ML estimates for known or invented materials (not calculations):

compound; functional; remark; work of separation [J/m²]
thallium(0001) deposited on Zr-terminated strontium zirconate (010); ML-r²SCAN+rVV10; this method failed a lab check; 0.61
cobalt(0001) deposited on lanthanum oxybromide (001); ML-r²SCAN+rVV10; this method failed a lab check; 0.47